Learned estimates of DFT results for possibly hypothetical materials (not simulated directly)

1. InₓGa₁₋ₓP (x = 0.3125)/AlₓGa₁₋ₓP (x = 0.375) interface grown on AlP₀.₅₆₂₅Sb₀.₄₃₇₅(001): ML-HSE06+SOC (remark: this method failed a lab check) ΔE_v (In₀.₃₁₂₅Ga₀.₆₈₇₅P relative to Al₀.₃₇₅Ga₀.₆₂₅P) 0.08 eV
2. GaAs₁₋ₓSbₓ (x = 0.25)/InₓAl₁₋ₓAs (x = 0.0625) interface grown on InP(001): ML-HSE06+SOC (remark: this method failed a lab check) ΔE_v (GaAs₀.₇₅Sb₀.₂₅ relative to In₀.₀₆₂₅Al₀.₉₃₇₅As) 0.70 eV
3. Zn₀.₇₅Cd₀.₂₅S₀.₈₁₂₅Te₀.₁₈₇₅/GaAs interface grown on GaAs₀.₈₇₅P₀.₁₂₅(110): ML-HSE06+SOC (remark: this method failed a lab check) ΔE_v (Zn₀.₇₅Cd₀.₂₅S₀.₈₁₂₅Te₀.₁₈₇₅ relative to GaAs) -0.92 eV
4. Al0.125Ga0.875As0.5625P0.4375/In0.1875Ga0.8125As on GaAs(110): ML-HSE06+SOC (remark: this method failed a lab check) ΔE_v (Al₀.₁₂₅Ga₀.₈₇₅As₀.₅₆₂₅P₀.₄₃₇₅ relative to In₀.₁₈₇₅Ga₀.₈₁₂₅As) -0.32 eV